Surrogate-model predictions for known or invented materials (not calculations)

[ML-r²SCAN with HSE06's shift] amorphous Sr87Al13 oxynitride with 23% N (remark: a learned potential made the glass; this method failed a lab check): estimated Tauc gap = 2.63 eV
[ML-r²SCAN with HSE06's shift] a-Ge19In4Te77 (remark: a learned potential made the glass; this method failed a lab check): estimated Tauc gap = 0.61 eV
[ML-r²SCAN with HSE06's shift] amorphous 70.1HfO2-22.7Al2O3-7.1Ta2O5 (mol%) (remark: a learned potential made the glass; this method failed a lab check): estimated Tauc gap = 5.16 eV
[ML-r²SCAN with HSE06's shift] a-Si0.77Mg0.23O1.354N0.277 (remark: a learned potential made the glass; this method failed a lab check): estimated Tauc gap = 5.82 eV
[ML-r²SCAN with HSE06's shift] a-Si0.66Al0.34O1.619N0.141 (remark: a learned potential made the glass; this method failed a lab check): estimated Tauc gap = 6.20 eV
[ML-r²SCAN with HSE06's shift] a-Hf0.89Al0.11O1.162N0.522 (remark: a learned potential made the glass; this method failed a lab check): estimated Tauc gap = 3.69 eV
[ML-r²SCAN with HSE06's shift] amorphous 35TiO2-35PbO-30SiO2 (mol%) (remark: a learned potential made the glass; this method failed a lab check): estimated Tauc gap = 3.92 eV
[ML-r²SCAN with HSE06's shift] amorphous W45C28Zr15Si12 oxide (remark: a learned potential made the glass; this method failed a lab check): estimated Tauc gap = 4.28 eV
[ML-r²SCAN with HSE06's shift] amorphous Zr37Pb32Y31 oxide (remark: a learned potential made the glass; this method failed a lab check): estimated Tauc gap = 3.34 eV
[ML-r²SCAN with HSE06's shift] amorphous Hf58Ge20Ta19Si3 oxide (remark: a learned potential made the glass; this method failed a lab check): estimated Tauc gap = 5.09 eV
[ML-r²SCAN with HSE06's shift] amorphous Ta45Nb41Y14 oxide (remark: a learned potential made the glass; this method failed a lab check): estimated Tauc gap = 4.39 eV
[ML-r²SCAN with HSE06's shift] amorphous 37Lu2O3-34.2TiO2-28.8HfO2 (mol%) (remark: a learned potential made the glass; this method failed a lab check): estimated Tauc gap = 4.44 eV
[ML-r²SCAN with HSE06's shift] a-Ge18Se39S43 (remark: a learned potential made the glass; this method failed a lab check): estimated Tauc gap = 2.00 eV
[ML-r²SCAN with HSE06's shift] a-Ge19As18Si15S48 (remark: a learned potential made the glass; this method failed a lab check): estimated Tauc gap = 1.59 eV
[ML-r²SCAN with HSE06's shift] amorphous 67Y2O3-33Al2O3 (mol%) (remark: a learned potential made the glass; this method failed a lab check): estimated Tauc gap = 5.49 eV
[ML-r²SCAN with HSE06's shift] amorphous Hf70Si15La15 oxide (remark: a learned potential made the glass; this method failed a lab check): estimated Tauc gap = 5.66 eV
[ML-r²SCAN with HSE06's shift] amorphous La93Al7 oxide (remark: a learned potential made the glass; this method failed a lab check): estimated Tauc gap = 4.95 eV
[ML-r²SCAN with HSE06's shift] a-Al0.68Si0.28B0.04O0.943N0.465 (remark: a learned potential made the glass; this method failed a lab check): estimated Tauc gap = 5.08 eV
[ML-r²SCAN with HSE06's shift] a-Zr0.65Ba0.18Mg0.17O0.741N0.606 (remark: a learned potential made the glass; this method failed a lab check): estimated Tauc gap = 3.12 eV
[ML-r²SCAN with HSE06's shift] amorphous 41.4Al2O3-25.9Y2O3-27.6SiO2-5.2B2O3 (mol%) (remark: a learned potential made the glass; this method failed a lab check): estimated Tauc gap = 6.10 eV
[ML-r²SCAN with HSE06's shift] amorphous 80.2SnO2-12In2O3-7.8Sc2O3 (mol%) (remark: a learned potential made the glass; this method failed a lab check): estimated Tauc gap = 2.52 eV
[ML-r²SCAN with HSE06's shift] amorphous Al34Ge4Te62 (remark: a learned potential made the glass; this method failed a lab check): estimated Tauc gap = 1.20 eV
[ML-r²SCAN with HSE06's shift] amorphous 47.2Al2O3-37.4SiO2-15.4Y2O3 (mol%) (remark: a learned potential made the glass; this method failed a lab check): estimated Tauc gap = 6.14 eV
[ML-r²SCAN with HSE06's shift] amorphous Sc96Si4 oxynitride with 23% N (remark: a learned potential made the glass; this method failed a lab check): estimated Tauc gap = 3.82 eV